Machine-learning estimates, not calculations

- Amm2 SrNb6O16(010) on R-3m NaInSe2(01-12): ML-predicted r2SCAN+rVV10 interfacial work of separation 0.9 J/m^2
- TiRe(111) covered by cubic La(100): ML-predicted r2SCAN+rVV10 interfacial work of separation 3.8 J/m^2